Machine-learning estimates for materials that may not exist (not first-principles results)

ML-r²SCAN+rVV10 predicts that MgWO4(−111) with a Ru(0001) overlayer (remark: this method failed a lab check) has a work of separation of 1.32 J m-2. ML-r²SCAN+rVV10 predicts that ZrC(001) with a Cu3Au(111) overlayer (remark: this method failed a lab check) has a work of separation of 2.30 J m-2. ML-r²SCAN+rVV10 gives N-terminated Ta2N(11−21) with a Sc(0001) overlayer (remark: this method failed a lab check) a work of separation of 3.85 J m-2. ML-r²SCAN+rVV10 predicts that rock salt-type TaN(110) with a W(110) overlayer (remark: this method failed a lab check) has a work of separation of 4.81 J m-2. ML-r²SCAN+rVV10 gives Cd(0001) on SrF2(111) (fluorite structure) (remark: this method failed a lab check) a work of separation of 0.35 J m-2. ML-r²SCAN+rVV10 gives TiSi-terminated Ti5Si3(10−11) with a Ru(0001) overlayer (remark: this method failed a lab check) a work of separation of 4.56 J m-2. ML-r²SCAN+rVV10 predicts that BiOCl(001) with a Pt(111) overlayer (remark: this method failed a lab check) has a work of separation of 0.47 J m-2. ML-r²SCAN+rVV10 gives rutile-type TiO2(100) with a Zn(0001) overlayer (remark: this method failed a lab check) a work of separation of 0.49 J m-2. ML-r²SCAN+rVV10 predicts that Ti2N(110) with a CoAl(110) overlayer (remark: this method failed a lab check) has a work of separation of 3.21 J m-2. ML-r²SCAN+rVV10 gives Ti-terminated Ti3SiC2(0001) with a Ni(111) overlayer (remark: this method failed a lab check) a work of separation of 5.30 J m-2. ML-r²SCAN+rVV10 gives B2O3(01−11) with a Ba(110) overlayer (remark: this method failed a lab check) a work of separation of 0.75 J m-2. ML-r²SCAN+rVV10 predicts that Os(0001) on LiCl(110) (rock salt structure) (remark: this method failed a lab check) has a work of separation of 0.65 J m-2.